Estimates for ideal, clean interfaces

At the ML-estimated r²SCAN+rVV10 level, Pnma TiB (001) deposited on P-3m1 Co2AlSi2 (11-20) shows a W_sep of 3.61 J m⁻². According to ML-estimated r²SCAN+rVV10, the YSi (010)–Os (0001) interface (remark: this method has passed no lab check, and failed one on pairs that react) has a W_sep of 3 J m⁻². According to ML-estimated r²SCAN+rVV10, P42/mnm TiO2(100) on R-3m Bi2Te3(0001) has a W_sep of 0.19 J m⁻². According to ML-estimated r²SCAN+rVV10, Pm-3m ScPt3(111) on Fm-3m Co2MnGe(110) has a W_sep of 3.87 J m⁻². According to ML-estimated r²SCAN+rVV10, Fm-3m Ni (110) deposited on Pm-3m Ni3Ge (111) has a W_sep of 3.7 J m⁻². According to ML-estimated r²SCAN+rVV10, P6_3/mmc TaS2 (0001) deposited on I4/mcm Mo5Ge3 (110) has a W_sep of 1.63 J m⁻². At the ML-estimated r²SCAN+rVV10 level, R3m MoS2 (0001) deposited on P6_3/mmc Na3Sb (10-10) shows a W_sep of 0.34 J m⁻². At the ML-estimated r²SCAN+rVV10 level, Im-3m Na (100) deposited on Pbcn Rh2S3 (010) (remark: this method failed a lab check: work of separation) shows a W_sep of 1.62 J m⁻². At the ML-estimated r²SCAN+rVV10 level, I-4 InPS4 (100) deposited on P-31m BaSb2O6 (11-20) shows a W_sep of 0.71 J m⁻². According to ML-estimated r²SCAN+rVV10, Immm Nb3B4 (001) deposited on P6/mmm AlB2 (0001) has a W_sep of 4.76 J m⁻². According to ML-estimated r²SCAN+rVV10, I4/m Zr5Te4 (100) deposited on Fd-3m NdPt2 (110) has a W_sep of 1.68 J m⁻². According to ML-estimated r²SCAN+rVV10, Pbam Y4C5 (010) deposited on P6_3/mmc Sr (10-10) has a W_sep of 1.73 J m⁻². According to ML-estimated r²SCAN+rVV10, I4/mmm TiGa3(001) on Cmcm NiB(111) has a W_sep of 3.06 J m⁻². According to ML-estimated r²SCAN+rVV10, I4/mmm Gd2BiO2 (001) deposited on Im-3m Ir3Ge7 (100) has a W_sep of 2.69 J m⁻². According to ML-estimated r²SCAN+rVV10, I4/m Ga2Te5 (101) deposited on I-42d CuAlSe2 (110) has a W_sep of 0.79 J m⁻². According to ML-estimated r²SCAN+rVV10, Pm-3m NiAl(110) on P63/mmc WS2(0001) (remark: this method failed a lab check: work of separation) has a W_sep of 0.42 J m⁻². According to ML-estimated r²SCAN+rVV10, Amm2 BaTiO3 (100) deposited on Fm-3m LiBr (100) has a W_sep of 0.88 J m⁻². According to ML-estimated r²SCAN+rVV10, I-42d AgInSe2 (101) deposited on I4/mmm Ba2ZrO4 (110) has a W_sep of 1.11 J m⁻². According to ML-estimated r²SCAN+rVV10, R-3m LaCuO2 (01-12) deposited on Pnma Li3PO4 (101) has a W_sep of 0.96 J m⁻². At the ML-estimated r²SCAN+rVV10 level, P-6m2 TaN(10-10) on Fd-3m TiW(111) [bcc (111)] shows a W_sep of 3.47 J m⁻². According to ML-estimated r²SCAN+rVV10, Fd-3m YIr2 (110) deposited on Pn-3m Cu2O (110) (remark: this method failed a lab check: work of separation) has a W_sep of 3.11 J m⁻². According to ML-estimated r²SCAN+rVV10, P6_3/mmc AgAlO2 (10-10) deposited on Pbcm CaNb2O4 (100) has a W_sep of 1.63 J m⁻². At the ML-estimated r²SCAN+rVV10 level, P-6m2 GaSe (0001) deposited on R-3m TlErS2 (0001) shows a W_sep of 0.18 J m⁻². According to ML-estimated r²SCAN+rVV10, P63/mmc PdTe(10-10) on R-3m Pt2Te3(0001) has a W_sep of 0.37 J m⁻².